Estimated by a model fitted to DFT

At the ML-estimated r2SCAN+rVV10 level, Pt(110)/K2Te(110) (remark: this method failed a lab check: work of separation) shows a work of separation (WoS) of 1.5 J m⁻².
At the ML-estimated r2SCAN+rVV10 level, HfH2(101)/rhombohedral Al2O3(01-12) (remark: this method failed a lab check: work of separation) shows a work of separation (WoS) of 1.18 J m⁻².
According to ML-estimated r2SCAN+rVV10, the Si3N4(0001) (β-silicon nitride structure)/TiN(001) interface (remark: this method failed its lab check) has an interfacial cleavage energy of 1.7 J m⁻².
According to ML-estimated r2SCAN+rVV10, Pd2Si(10-10)/Rb2PbCl6(111) (remark: this method failed a lab check: work of separation) has a work of separation (WoS) of 1.41 J m⁻².
At the ML-estimated r2SCAN+rVV10 level, CaGe2O5(100)/hexagonal GaN(11-20) shows a work of separation (WoS) of 1.09 J m⁻².
According to ML-estimated r2SCAN+rVV10, ErMg(100)/TiAlN2(110) [rock salt (100)] has a work of separation (WoS) of 2.06 J m⁻².
At the ML-estimated r2SCAN+rVV10 level, Ti(10-11)/Cu(111) shows a work of separation (WoS) of 4.01 J m⁻².
According to ML-estimated r2SCAN+rVV10, Hf(0001) on KCl(110) (rock salt structure) (remark: this method failed a lab check: a work of adhesion's change between two substrates) has an interfacial cleavage energy of 0.72 J m⁻².
At the ML-estimated r2SCAN+rVV10 level, Cu3Al(001)/Hf(10-11) shows a work of separation (WoS) of 3.6 J m⁻².
At the ML-estimated r2SCAN+rVV10 level, Ta2Si(211)/Al(100) shows a work of separation (WoS) of 3.38 J m⁻².
According to ML-estimated r2SCAN+rVV10, P6/mmm FeSn(10-10) on F-43m CdTe(111)A (remark: this method failed a lab check: work of separation) has a work of separation (WoS) of 0.77 J m⁻².
According to ML-estimated r2SCAN+rVV10, CoAl(110)/RuSb2(110) (remark: this method failed a lab check: work of separation) has a work of separation (WoS) of 1.8 J m⁻².
At the ML-estimated r2SCAN+rVV10 level, the MoB2(10−14) (rhombohedral MoB2 type)/CuPd(110) interface (remark: this method has passed no lab check, and failed one on pairs that react) shows an interfacial cleavage energy of 3.43 J m⁻².
According to ML-estimated r2SCAN+rVV10, Fm-3m Co2MnGe(100) on Pm-3m Ti3AlC(100) has a work of separation (WoS) of 5.81 J m⁻².
According to ML-estimated r2SCAN+rVV10, Nb2B3(010)/V3Si(110) has a work of separation (WoS) of 4.76 J m⁻².
At the ML-estimated r2SCAN+rVV10 level, Ti2O3(0001)/Hf3AlN(010) shows a work of separation (WoS) of 3.09 J m⁻².